Machine-learning estimates, not calculations

According to estimated r²SCAN+rVV10, PtCoO2(01-12)/LaTe(100) has a work of separation of 2.23 J/m².